Sn$_2$Zn$_3$Ca$_2$As$_2$P$_4$ (Pc, No. 7), v$_\text{P}$ / ML-r2SCAN+rVV10 with HSE06 band edges (remark: further charges may be stable) / transition level above valence band (0/-1) 0.62 eV
CdCa$_4$O$_5$ (I4/m, No. 87), O$_\text{i}$ / ML-HSE06 hybrid DFT (remark: further charges may be stable) / transition level above valence band (0/-1) 2.74 eV
BiSbO$_4$ (I4$_1$/amd, No. 141), Sb$_\text{Bi}$ / ML-r2SCAN with HSE06 band edges (remark: further charges may be stable) / transition level above valence band (0/-1) 3.33 eV
Ba(AsF6)2 (P1), Se on As's site / ML-r2SCAN+rVV10 with HSE06 band edges (remark: further charges may be stable) / transition level above valence band (0/-1) 5.18 eV
IrF$_3$ (R-3c, No. 167), S$_\text{F}$ / ML-r2SCAN with HSE06 band edges (remark: further charges may be stable) / transition level above valence band (0/-1) 2.59 eV
ordered ZnTe$_{0.75}$S$_{0.25}$ (Pmn2$_1$, No. 31), P$_\text{S}$ / ML-r2SCAN with HSE06 band edges (remark: further charges may be stable) / transition level above valence band (0/-1) 0.12 eV
FrCuAl2S4 (I-4), Cu on Al's site / ML-r2SCAN with HSE06 band edges (remark: further charges may be stable) / transition level above valence band (0/-1) 1.21 eV
Na2SrO2 (Immm), N on O's site / ML-r2SCAN with HSE06 band edges (remark: further charges may be stable) / transition level above valence band (0/-1) 2.75 eV
BeCd$_2$Te$_3$ (Pna2$_1$, No. 33), Te$_\text{Be}$ / ML-r2SCAN with HSE06 band edges (remark: further charges may be stable) / transition level above valence band (0/-1) 1.41 eV
Al$_3$Ba$_3$As$_5$ (R-3c, No. 167), C$_\text{As}$ / ML-HSE06 hybrid DFT (remark: further charges may be stable) / transition level above valence band (0/-1) 0.30 eV
Ca3SnAs4H4O16 (Pnma), H vacancy / ML-r2SCAN+rVV10 with HSE06 band edges (remark: further charges may be stable) / transition level above valence band (0/-1) 1.88 eV
V$_2$O$_9$Se$_2$ (P2$_1$/c, No. 14), Ti$_\text{V}$ / ML-HSE06 hybrid DFT (remark: further charges may be stable) / transition level above valence band (0/-1) 1.13 eV
ZnHfO3 (R-3), interstitial H / ML-DD-RSH-CAM (remark: further charges may be stable) / transition level above valence band (0/-1) 5.84 eV
InCuSeS (Cc, No. 9), Mg$_\text{In}$ / ML-HSE06 hybrid DFT (remark: further charges may be stable) / transition level above valence band (0/-1) 0.04 eV
ordered ZnSnAs$_{1.5}$P$_{0.5}$ (C2, No. 5), Al$_\text{Sn}$ / ML-HSE06 hybrid DFT (remark: further charges may be stable) / transition level above valence band (0/-1) 0.02 eV
Tm4Zr3O12 (P-1), Zr vacancy / ML-r2SCAN with HSE06 band edges (remark: further charges may be stable; 4f levels left out) / transition level above valence band (0/-1) 1.66 eV
NpLi$_6$O$_6$ (R-3m, No. 166), Np$_\text{Li}$ / ML-r2SCAN with HSE06 band edges (remark: further charges may be stable) / transition level above valence band (0/-1) 3.85 eV
Bi$_2$S$_3$O$_9$ (P2$_1$/c, No. 14), N$_\text{O}$ / ML-HSE06 hybrid DFT (remark: further charges may be stable) / transition level above valence band (0/-1) 1.44 eV
NaZnP (P4/nmm), Li on Zn's site / ML-HSE06 hybrid DFT (remark: further charges may be stable) / transition level above valence band (0/-1) 0.02 eV
Be2Zn3Cd10Se15 (P21), Co on Zn's site / ML-r2SCAN+rVV10 with HSE06 band edges (remark: further charges may be stable) / transition level above valence band (0/-1) 2.15 eV
orthorhombic InLiS$_2$, v$_\text{Li}$ / ML-r2SCAN with HSE06 band edges (remark: further charges may be stable) / transition level above valence band (0/-1) 0.94 eV
BaMg2As2 (P-3m1), Li on Mg's site / ML-HSE06 hybrid DFT (remark: further charges may be stable) / transition level above valence band (0/-1) 0.06 eV
Bi$_4$O$_4$Se$_3$ (Cm, No. 8), F$_\text{O}$ / ML-HSE06 hybrid DFT (remark: further charges may be stable) / transition level above valence band (0/-1) 1.15 eV
ordered Hg$_{0.25}$Zn$_{0.75}$Te (Pmc2$_1$, No. 26), v$_\text{Zn}$ / ML-r2SCAN with HSE06 band edges (remark: further charges may be stable) / transition level above valence band (0/-1) 0.18 eV